ML estimates.

Sr10RhSb5 in No. 97 by ML-r²SCAN => absorption cross section per unit volume of a small sphere in water from 400 to 700 nm 10.9 μm²/μm³
Ti2RuMn3 in No. 123 by ML-r²SCAN => absorption cross section per unit volume of a small sphere in water from 400 to 700 nm 10.6 μm²/μm³
Sr6Ga3CuPd12 in No. 51 by ML-r²SCAN => absorption cross section per unit volume of a small sphere in water from 400 to 700 nm 22.1 μm²/μm³
LiYPdGe2 in No. 119 by ML-r²SCAN => absorption cross section per unit volume of a small sphere in water from 400 to 700 nm 16.4 μm²/μm³
CaPd4Bi in F-43m by ML-r²SCAN => absorption cross section per unit volume of a small sphere in water from 400 to 700 nm 17.6 μm²/μm³
Sc3S4 in No. 221 by ML-r²SCAN => absorption cross section per unit volume of a small sphere in water from 400 to 700 nm 4.55 μm²/μm³
MgZr2ZnAg in P3m1 by ML-r²SCAN => absorption cross section per unit volume of a small sphere in water from 400 to 700 nm 17.3 μm²/μm³
La5YGa6 in Immm by ML-r²SCAN => absorption cross section per unit volume of a small sphere in water from 400 to 700 nm 14.2 μm²/μm³
ScCoRuSb in No. 216 by ML-r²SCAN => absorption cross section per unit volume of a small sphere in water from 400 to 700 nm 8.64 μm²/μm³
YPd9Sn2 in No. 123 by ML-r²SCAN => absorption cross section per unit volume of a small sphere in water from 400 to 700 nm 14.0 μm²/μm³
Cd2NiS in No. 156 by ML-r²SCAN => absorption cross section per unit volume of a small sphere in water from 400 to 700 nm 17.8 μm²/μm³
MgV4AlC2 in No. 187 by ML-r²SCAN => absorption cross section per unit volume of a small sphere in water from 400 to 700 nm 13.6 μm²/μm³
Gd3CuNiRu3O12 in P1 by ML-r2SCAN+U => absorption cross section per unit volume of a small sphere in water from 400 to 700 nm 7.77 μm²/μm³
PtAg3 in No. 62 by ML-r²SCAN => absorption cross section per unit volume of a small sphere in water from 400 to 700 nm 23.1 μm²/μm³
CaNi4Cu in No. 187 by ML-r²SCAN => absorption cross section per unit volume of a small sphere in water from 400 to 700 nm 18.4 μm²/μm³
Hf5Zn2Cr2N8 in I4/mmm by ML-r²SCAN => absorption cross section per unit volume of a small sphere in water from 400 to 700 nm 20.0 μm²/μm³
Y2Pd2Al3 in No. 12 by ML-r²SCAN => absorption cross section per unit volume of a small sphere in water from 400 to 700 nm 22.7 μm²/μm³
Sc4Au2AgGa in R-3m by ML-r²SCAN => absorption cross section per unit volume of a small sphere in water from 400 to 700 nm 19.4 μm²/μm³
SrLaGa4 in No. 71 by ML-r²SCAN => absorption cross section per unit volume of a small sphere in water from 400 to 700 nm 15.1 μm²/μm³
Sr2Cu3Ga in No. 26 by ML-r²SCAN => absorption cross section per unit volume of a small sphere in water from 400 to 700 nm 27.7 μm²/μm³
RuCu2Zn5 in No. 139 by ML-r²SCAN => absorption cross section per unit volume of a small sphere in water from 400 to 700 nm 14.4 μm²/μm³
La4PdGa in No. 11 by ML-r²SCAN => absorption cross section per unit volume of a small sphere in water from 400 to 700 nm 18.6 μm²/μm³
Mg4Nb in I4/m by ML-r²SCAN => absorption cross section per unit volume of a small sphere in water from 400 to 700 nm 12.3 μm²/μm³
SrNi2Ge in No. 194 by ML-r²SCAN => absorption cross section per unit volume of a small sphere in water from 400 to 700 nm 25.1 μm²/μm³
In2Au4Zn3 in No. 12 by ML-r²SCAN => absorption cross section per unit volume of a small sphere in water from 400 to 700 nm 12.0 μm²/μm³
BeSc3S4 in I4/mmm by ML-r²SCAN => absorption cross section per unit volume of a small sphere in water from 400 to 700 nm 32.7 μm²/μm³
In2BaSn6 in No. 38 by ML-r²SCAN => absorption cross section per unit volume of a small sphere in water from 400 to 700 nm 10.7 μm²/μm³
NbInGa in No. 38 by ML-r²SCAN => absorption cross section per unit volume of a small sphere in water from 400 to 700 nm 10.4 μm²/μm³
MgPt5Cu2 in No. 139 by ML-r²SCAN => absorption cross section per unit volume of a small sphere in water from 400 to 700 nm 14.1 μm²/μm³
Ca3Zn4Sn4 in No. 71 by ML-r²SCAN => absorption cross section per unit volume of a small sphere in water from 400 to 700 nm 9.9 μm²/μm³
La3In4Bi2 in No. 12 by ML-r2SCAN+rVV10 => absorption cross section per unit volume of a small sphere in water from 400 to 700 nm 13.7 μm²/μm³
BaAl2Ir in No. 166 by ML-r²SCAN => absorption cross section per unit volume of a small sphere in water from 400 to 700 nm 24.5 μm²/μm³